Estimated by a model fitted to DFT

Compound & Symmetry & System & Functional & Remark & Result \\
\hline
rutile tin dioxide & No. 136 & complex formed by tin-site carbon and tin-site hafnium & ML-predicted HSE06 & - & pairing energy (positive means attraction) for C_Sn⁺ + Hf_Sn⁰ → (C_Sn-Hf_Sn)⁺ 0.59 eV \\
ZrSiO4 & I41/amd & Ge migration by the interstitial mechanism, zircon-type, charge +2 & ML-estimated r2SCAN & - & migration barrier 0.64 eV \\
monoclinic ZrO2 & P21/c & interstitial Be next to interstitial F & surrogate HSE06 & shallow levels aren't counted & transition level ε(2+/+) measured from the VBM 0.69 eV \\
rhombohedral perovskite lanthanum aluminate & - & complex formed by lanthanum-site gallium and aluminum-site rhenium & ML-predicted HSE06 & shallow levels aren't counted & transition level ε(2-/3-) measured from the VBM 4.99 eV \\
α-quartz silica & No. 154 & complex formed by silicon-site phosphorus and hydrogen in an interstitial position & estimated HSE06 & - & pairing energy (positive means attraction) for neutral pair from neutral constituents 4.17 eV \\
zinc-blende gallium arsenide & No. 216 & complex formed by gallium-site phosphorus and an arsenic vacancy & ML-HSE06 & shallow levels aren't counted & transition level ε(2+/+) measured from the VBM 0.15 eV \\
zinc-blende boron arsenide & - & zirconium diffusing interstitially, q = +4 & ML-r2SCAN & - & migration barrier 2.79 eV \\
rock-salt titanium nitride & - & vacancy-assisted diffusion of substitutional indium on nitrogen sites & ML-r2SCAN & - & migration barrier 3.78 eV \\
wurtzite gallium nitride & No. 186 & complex formed by nitrogen-site tellurium and gallium-site zinc & ML-estimated HSE06 & shallow levels aren't counted & transition level ε(+/0) measured from the VBM 0.87 eV \\
2H-WSe2 & P63/mmc & Cd on W's site next to Mg on W's site & estimated HSE06 & shallow levels aren't counted & transition level ε(2-/3-) measured from the VBM 1.21 eV \\
InGaZnO₄ (IGZO) & No. 10 & complex formed by indium-site silicon and a zinc vacancy, atomically ordered alloy & ML-estimated HSE06 & shallow levels aren't counted & transition level ε(2+/-) measured from the VBM 0.96 eV \\
α-quartz GeO2 & P3121 & interstitial Cl next to interstitial H & ML-predicted HSE06 & - & pairing energy (positive means attraction) for Clᵢ⁻ + Hᵢ⁺ → (Clᵢ-Hᵢ)⁰ 1.96 eV \\
HfZrO4 & Pc & Mg on Hf's site next to Mn on Zr's site, an ordered alloy & ML-estimated HSE06 & shallow levels aren't counted & transition level ε(2+/+) measured from the VBM 0.56 eV \\
theta-alumina & - & complex formed by oxygen-site sulfur and an oxygen vacancy & surrogate HSE06 & - & pairing energy (positive means attraction) for Fermi energy at the conduction band edge 0.34 eV \\
monoclinic HfO2 & P21/c & Ca on Hf's site next to interstitial N & ML-HSE06 & shallow levels aren't counted & transition level ε(-/3-) measured from the VBM 3.22 eV \\
zinc-blende Si₀.₅Ge₀.₅ & No. 216 & complex formed by germanium-site arsenic and hydrogen in an interstitial position, atomically ordered alloy & ML-HSE06 & - & pairing energy (positive means attraction) for Fermi energy at the valence band edge -0.34 eV \\
ceria (CeO2) & Fm-3m & Li on Ce's site next to interstitial Ni & estimated HSE06 & - & pairing energy (positive means attraction) for Li_Ce⁰ + Niᵢ²⁺ → (Li_Ce-Niᵢ)²⁺ 2.48 eV \\
diamond cubic Si & Fd-3m & interstitial O next to interstitial O & ML-estimated HSE06 & - & pairing energy (positive means attraction) for neutral pair from neutral constituents 0.64 eV \\
4H-silicon carbide & - & complex formed by silicon-site sulfur and nickel in an interstitial position & surrogate HSE06 & - & pairing energy (positive means attraction) for S_Si⁰ + Niᵢ⁻ → (S_Si-Niᵢ)⁻ 1.14 eV \\
bromellite (beryllium oxide) & - & complex formed by oxygen-site carbon and oxygen-site carbon & ML-estimated HSE06 & shallow levels aren't counted & transition level ε(-/2-) measured from the VBM 5.73 eV \\
bixbyite indium oxide & No. 206 & complex formed by oxygen-site nitrogen and iron in an interstitial position & ML-estimated HSE06 & shallow levels aren't counted & transition level ε(5+/4+) measured from the VBM 0.52 eV \\
zinc-blende ZnS & - & zirconium diffusing interstitially, q = 0 & surrogate HSE06 & - & migration barrier 1.31 eV \\
rock-salt magnesium oxide & - & boron diffusing interstitially, q = +1 & ML-r2SCAN & - & migration barrier 1.92 eV \\
zinc-blende indium phosphide & No. 216 & complex formed by indium-site tantalum and indium-site zirconium & estimated HSE06 & - & pairing energy (positive means attraction) for neutral pair from neutral constituents 0.11 eV \\
zinc-blende ZnTe & - & complex formed by zinc-site lithium and zinc-site antimony & estimated HSE06 & - & pairing energy (positive means attraction) for Li_Zn⁻ + Sb_Zn⁺ → (Li_Zn-Sb_Zn)⁰ 0.43 eV \\
2H-MoS2 & P63/mmc & Ag on Mo's site next to Sc on Mo's site & ML-HSE06 & - & pairing energy (positive means attraction) for neutral pair from neutral constituents 0.64 eV \\
2H-aluminum nitride & - & complex formed by aluminum-site potassium and aluminum-site zirconium & ML-HSE06 & - & pairing energy (positive means attraction) for K_Al⁻ + Zr_Al⁺ → (K_Al-Zr_Al)⁰ 0.83 eV \\
rhombohedral lithium tantalate & - & indium diffusing interstitially, q = +1 & surrogate HSE06 & - & migration barrier 1.16 eV \\
cubic Sc2O3 & Ia-3 & Ge on Sc's site next to Zn on Sc's site & estimated HSE06 & - & pairing energy (positive means attraction) for neutral pair from neutral constituents 4.14 eV \\
GaSb & F-43m & Be migration by the interstitial mechanism, zinc-blende, charge 0 & ML-HSE06 & - & migration barrier 0.7 eV \\
tungstenite (tungsten disulfide) & No. 194 & complex formed by tungsten-site magnesium and tungsten-site titanium & ML-predicted HSE06 & - & pairing energy (positive means attraction) for Fermi energy at the conduction band edge -1.94 eV \\
cubic gallium phosphide & - & phosphorus divacancy & estimated HSE06 & shallow levels aren't counted & transition level ε(0/2-) measured from the VBM 1.38 eV \\